Machine-learning estimates for possibly hypothetical materials

Crystal & Space group & Case & Theory & Valence band maximum below the vacuum level [eV] \\
\hline
C$_{24}$H$_{34}$O$_{14}$ & P-1 & (001) surface, from the bulk band edges & ML-r²SCAN+rVV10 & 5.6 \\
Ca$_{7}$SrTi$_{8}$O$_{24}$ & I4mm & (213) surface, from the bulk band edges & ML-HSE06 & 7.0 \\
LuF5 & I4/m & (110) surface, from the bulk band edges & ML-HSE06 & 11.4 \\
Rb$_{2}$Ba$_{2}$SnW$_{3}$O$_{13}$ & P-1 & (010) surface, from the bulk band edges & ML-r²SCAN+U & 4.8 \\
In2GaN3 & Cmc21 & (100) surface, from the bulk band edges & ML-HSE06 & 5.8 \\
alpha-zirconium(IV) molybdate & - & (0001) surface, from the bulk band edges & ML-r2SCAN & 9.3 \\
Na$_{3}$GaP$_{2}$ & Ibam & (010) surface, from the bulk band edges & ML-HSE06 & 3.2 \\
CsScUTe$_{5}$ & P-1 & (100) surface, from the bulk band edges & ML-r²SCAN+rVV10 & 4.3 \\
Li8Nb2InO10 & Cm & (001) surface, from the bulk band edges & ML-r2SCAN & 3.1 \\
aluminium nitride & P6$_{3}$mc & (11-20) surface, from the bulk band edges & ML-r²SCAN+rVV10 & 6.2 \\
LuCuSe$_{2}$ & P3m1 & (01-13) surface, from the bulk band edges & ML-HSE06 & 5.4 \\
Mg$_{5}$TeSe$_{4}$ & I-4m2 & (100) surface, from the bulk band edges & ML-r²SCAN+rVV10 & 5.9 \\
K$_{6}$MgBr$_{2}$Cl$_{6}$ & Fm-3m & (310) surface, from the bulk band edges & ML-HSE06 & 6.8 \\
GdMnFeO$_{5}$ & Pbam & (120) surface, from the bulk band edges & ML-HSE06 & 6.8 \\
Fr$_{4}$Re$_{6}$(CN)$_{4}$S$_{9}$ & P-1 & (01-1) surface, from the bulk band edges & ML-r²SCAN+rVV10 & 4.4 \\
NiIn$_{2}$O$_{5}$ & C2/c & (001) surface, from the bulk band edges & ML-HSE06 & 7.6 \\
Zn2GeO4 & Pnma & (011) surface, from the bulk band edges & ML-HSE06 & 8.5 \\
Ra$_{2}$CO$_{3}$ & C2 & (021) surface, from the bulk band edges & ML-r2SCAN & 3.5 \\
YScSe$_{3}$ & C2/m & (10-1) surface, from the bulk band edges & ML-r2SCAN & 5.4 \\
NiBr$_{2}$O$_{6}$ & C2/c & (11-1) surface, from the bulk band edges & ML-r²SCAN+U & 7.8 \\
LaNbO4 & I41/a & (101) surface, from the bulk band edges & ML-r2SCAN & 5.7 \\
TiSn$_{2}$S$_{4}$ & Pbam & (110) surface, from the bulk band edges & ML-r2SCAN & 4.8 \\
CsNaMo$_{3}$O$_{10}$ & P-1 & (001) surface, from the bulk band edges & ML-r2SCAN & 6.8 \\
calcium monouranate & I4$_{1}$/a & (101) surface, from the bulk band edges & ML-r2SCAN & 6.0 \\